Estimated by a model fitted to DFT

Fm-3m Mg2Si(111) on R-3m RbErO2(10-14) / ML-estimated r2SCAN+rVV10 / work of separation: 0.9 J/m²
film of P-6m2 NbN (10-10) on Fdd2 Au2O3 (100) / ML-estimated r2SCAN+rVV10 (remark: this method failed a lab check: work of separation) / work of separation: 2.4 J/m²
film of Pm-3m SrHg (110) on Pbca ZnSb (100) / ML-estimated r2SCAN+rVV10 (remark: this method failed a lab check: work of separation) / work of separation: 1 J/m²
quartz-type GeO2 (0001) with a Hf (0001) overlayer / ML-estimated r2SCAN+rVV10 (remark: this method failed a lab check: a work of adhesion's change between two substrates) / work of separation: 1.9 J/m²
film of Pnma PtSi (101) on I4/mcm AgAuF4 (110) / ML-estimated r2SCAN+rVV10 (remark: this method failed a lab check: work of separation) / work of separation: 1.5 J/m²
film of F-43m YNiSb (110) on Amm2 BaTiO3 (010) / ML-estimated r2SCAN+rVV10 / work of separation: 1.6 J/m²
film of P4/mmm NbIr (101) on Pm-3m YPd3 (111) / ML-estimated r2SCAN+rVV10 / work of separation: 4.1 J/m²
film of Pm-3m Cu3Au (110) on Cmc21 SrBi2Ta2O9 (100) / ML-estimated r2SCAN+rVV10 (remark: this method failed a lab check: work of separation) / work of separation: 1.3 J/m²
Cmcm Pd3S(001) on P63/mmc Ru(10-10) / ML-estimated r2SCAN+rVV10 / work of separation: 3.4 J/m²
film of R-3m TlBiTe2 (10-14) on F-43m GaSb (110) / ML-estimated r2SCAN+rVV10 / work of separation: 0.6 J/m²
film of I4/mcm Hf2Si (101) on I4/mmm VNi3 (112) / ML-estimated r2SCAN+rVV10 / work of separation: 4.4 J/m²
ε-TaN-type TaN (10−11) with a Ca (111) overlayer / ML-estimated r2SCAN+rVV10 (remark: this method has passed no lab check, and failed one on pairs that react) / work of separation: 2.3 J/m²
film of Pm-3m Ni3Si (110) on Fddd TiSi2 (010) / ML-estimated r2SCAN+rVV10 / work of separation: 4.2 J/m²
film of Fm-3m ScAs (100) on I4/m Zr5Te4 (110) / ML-estimated r2SCAN+rVV10 / work of separation: 1.1 J/m²
Fm-3m Co(100) on Cmcm ScGe2(021) / ML-estimated r2SCAN+rVV10 / work of separation: 3.2 J/m²
film of Fd-3m LuRh2 (110) on Cmc21 Si2N2O (110) / ML-estimated r2SCAN+rVV10 (remark: this method failed a lab check: work of separation) / work of separation: 2.5 J/m²
film of Fm-3m Th (111) on P63/mmc Ho (0001) / ML-estimated r2SCAN+rVV10 / work of separation: 2.6 J/m²
film of R-3m NaTmS2 (10-14) on R-3m NaInS2 (10-14) / ML-estimated r2SCAN+rVV10 / work of separation: 1.1 J/m²
film of I4/mcm Mo2B (101) on Pnnm PtGe2 (101) / ML-estimated r2SCAN+rVV10 / work of separation: 3.4 J/m²
P4/mmm CuAu(001) on F-43m BP(110) / ML-estimated r2SCAN+rVV10 (remark: this method failed a lab check: work of separation) / work of separation: 2.5 J/m²
Sc2O3 (110) with a TiAl (101) overlayer / ML-estimated r2SCAN+rVV10 (remark: this method failed a lab check: a work of adhesion's change between two substrates) / work of separation: 1.6 J/m²
film of P4/nmm InBi (102) on Ibam V6Si5 (010) / ML-estimated r2SCAN+rVV10 / work of separation: 1.6 J/m²
I-42d CdSiAs2(101) on P3121 BaZnO2(10-12) / ML-estimated r2SCAN+rVV10 / work of separation: 1.2 J/m²
P6/mmm NdGa2(10-11) on P63/mmc ScTe(10-13) / ML-estimated r2SCAN+rVV10 / work of separation: 1.9 J/m²
film of C2/c Cu6Sn5 (110) on Pmmn TaNi3 (001) / ML-estimated r2SCAN+rVV10 / work of separation: 3.2 J/m²
film of I4/mmm NbGa3 (001) on Pm-3m FeRh (100) / ML-estimated r2SCAN+rVV10 / work of separation: 3.6 J/m²
film of P2/c ScNbO4 (010) on P63mc GaN (10-10) / ML-estimated r2SCAN+rVV10 / work of separation: 1.9 J/m²
film of Fm-3m LaN (100) on P42/mbc SeO2 (100) / ML-estimated r2SCAN+rVV10 / work of separation: 1 J/m²
film of I4/mcm Co2B (110) on P4/mmm NbRu (110) / ML-estimated r2SCAN+rVV10 / work of separation: 5.6 J/m²
film of Fm-3m Co (110) on F-43m InAs (110) / ML-estimated r2SCAN+rVV10 (remark: this method failed a lab check: work of separation) / work of separation: 2.4 J/m²
film of P4/mbm RbAlF4 (001) on Fd-3m Ge (100) / ML-estimated r2SCAN+rVV10 / work of separation: 0.1 J/m²
film of Pm-3m HoTl (100) on P-6m2 NbN (10-10) / ML-estimated r2SCAN+rVV10 / work of separation: 3.2 J/m²